Neural-network predictions for materials that may not exist.

ZrSi₂O₆ (C2/c), aluminum atom occupying a zirconium lattice site, in the growth that favours it most by ML-r²SCAN with HSE06 band edges (remark: further charges may be stable) => formation energy (EF = Eg/2) 0.62 eV
TiFeRuSi (F4̄3m), platinum atom occupying a silicon lattice site, in the growth that favours it most by ML-r²SCAN with HSE06 band edges (remark: further charges may be stable) => formation energy (EF = Eg/2) 2.45 eV
Bi₆WO₁₂ (R3̄), tin atom occupying a bismuth lattice site, in the growth that favours it most by ML-r²SCAN+rVV10 with HSE06 band edges (remark: further charges may be stable) => formation energy (EF = Eg/2) 1.13 eV
SrRaTe2 (Pnma), interstitial Sr, in the growth that favours it most by ML-r²SCAN+rVV10 with HSE06 band edges (remark: further charges may be stable) => formation energy (EF = Eg/2) 0.94 eV
MgGe4Se5 (R-3m), Se on Ge's site, in the growth that favours it most by ML-r²SCAN+rVV10 with HSE06 band edges (remark: further charges may be stable) => formation energy (EF = Eg/2) 0.83 eV
BaSiN2 (Cmce), interstitial Mn, in the growth that favours it most by ML-r²SCAN with HSE06 band edges (remark: further charges may be stable) => formation energy (EF = Eg/2) 3.56 eV
CdZrO3 (R-3c), Br on O's site, in the growth that favours it most by ML-r²SCAN with HSE06 band edges (remark: further charges may be stable) => formation energy (EF = Eg/2) 2.02 eV
InAlP2 (R3m), P on Al's site, in the growth that favours it most by ML-r²SCAN+rVV10 with HSE06 band edges (remark: further charges may be stable) => formation energy (EF = Eg/2) 1.92 eV
Mg₃CaSi₂ (Ibam), calcium self-interstitial, in the growth that favours it most by ML-r²SCAN with HSE06 band edges (remark: further charges may be stable) => formation energy (EF = Eg/2) 2.05 eV
InGa₂AlO₆ (Pbca), indium self-interstitial, in the growth that favours it most by ML-r²SCAN with HSE06 band edges (remark: further charges may be stable) => formation energy (EF = Eg/2) 1.93 eV
Cu₂MgGeTe₄ (I4̄), interstitial hydrogen by an ML model of the study of a defect (r²SCAN, against HSE06's band edges) (remark: further charges may be stable) => defect formation energy E_f (EF at midgap, most favorable chemical potentials) 1.69 eV
MgGa2SiAs4 (I-42m), Zn on Ga's site, in the growth that favours it most by ML-r²SCAN with HSE06 band edges (remark: further charges may be stable) => formation energy (EF = Eg/2) 0.09 eV